These calculated values have been blurred a little, so none is exact

α-GaN, nearest-neighbor pair of indium at a gallium site and a cadmium atom occupying a gallium site
functional: approximate HSE06
depth of the 0/-1 level below the CBM: 2.67 eV

m-HfO2, Sn_Hf-Ti_Hf pair
functional: approximate HSE06
ε(-1/-3) above the valence band maximum: 5.13 eV

hafnon (HfSiO4), 1NN complex of the V_Si defect with P substituting for Si
functional: approximate HSE06
remark: P_Si–v_Si(-3) may not be converged; P_Si–v_Si can rearrange into a lower defect
thermodynamic 0/-3 level above the valence band: 3.27 eV

hexagonal La2O3, interstitial Ti atoms, q = +4
functional: approximate r2SCAN
remark: The lowest form's or the saddle's largest moves, in the smaller cell and then in HSE06, add up to over 0.8 Å, so HSE06's value is less sure
energy barrier for diffusion (excluding formation) (within the (0 0 1) plane): 1.13 eV

α-Al2O3 (R-3c), nearest-neighbor pair of Zr on the Al site and a Cl_O substitution
functional: approximate HSE06
remark: Cl_O–Zr_Al(-1) has rearranged away from the named sites; the host may rearrange around Cl_O–Zr_Al(-1)
ε(0/-1) above the valence band maximum: 7.4 eV

4H-SiC, O_C substitutional defect and the C-on-Si substitution on neighbouring sites
functional: approximate HSE06
fixed-charge binding energy for C_Si(0) + O_C(+1) → C_Si–O_C(+1): 2.32 eV

zircon, ZrSiO4, complex of La substituting for Zr and Y substituting for Zr
functional: approximate HSE06
transition level below conduction band (-1/-2): 5.9 eV

bixbyite Sc2O3, -3 state of Y on Sc moving with a neighbouring V_Sc
functional: approximate r2SCAN
kinetic barrier to long-range diffusion (along [1 1 -1]): 2.34 eV

W (Im-3m), vacancy-assisted Al on W sites (with V_W), bcc
functional: approximate r2SCAN
activation energy for migration (in all three dimensions): 2.04 eV

rutile GeO2 (P42/mnm), V_Ge-H_i complex
functional: approximate HSE06
remark: v_Ge–H_i can rearrange into a lower defect; v_Ge can rearrange into a lower defect
binding energy (positive if they attract) (v_Ge(-3) + H_i(+1) → v_Ge–H_i(-2)): 3.03 eV

C (Fd-3m), Sn_C substitutional defect and the O-on-C substitution side by side
functional: approximate HSE06
defect-pair binding energy for O_C(-2) + Sn_C(0) → O_C–Sn_C(-2): 5.58 eV

beta-Ga2O3 (C2/m), Be_Ga-C_O pair
functional: approximate HSE06
remark: Be_Ga–C_O(+5) has rearranged away from the named sites; Be_Ga–C_O(+5) may not be converged
transition level above valence band (+5/+3): 2.82 eV

α-quartz SiO2, vacancy of O next to a vacancy of Si
functional: approximate HSE06
remark: a lower state of v_O–v_Si(+2) may be missing; v_O–v_Si(+2) may not be converged
complex binding energy, v_O(+2) + v_Si(0) → v_O–v_Si(+2): 3.32 eV

HfZrO4 (Pc), Ga on Hf's site next to Ta on Hf's site, an ordered alloy
functional: approximate HSE06
thermodynamic charge transition level (+1/0) from the valence band: 0.8 eV

wurtzite AlN (P63mc), N_i defect and a single Sc atom replacing Al on neighbouring sites
functional: approximate HSE06
transition level below conduction band (0/-1): 2.66 eV

zinc-blende GaAs (F-43m), Zn_Ga-V_Ga complex
functional: approximate HSE06
remark: the host may rearrange around Zn_Ga–v_Ga(-1); Zn_Ga–v_Ga can rearrange into a lower defect
ε(-1/-2) measured down from the conduction band edge: 1.14 eV

diamond cubic Si (Fd-3m), Sb substituting for Si directly beside H at an interstitial site
functional: approximate HSE06
transition level above valence band (+2/0): -0.22 eV

ZnS (F-43m), migration of interstitial Ni, zinc-blende, charge 0
functional: approximate HSE06
migration barrier (in all three dimensions): 1 eV

zinc-blende InP (F-43m), Be atom occupying an In site next to Mg at an In site
functional: approximate HSE06
binding energy of the neutral pair: 0.56 eV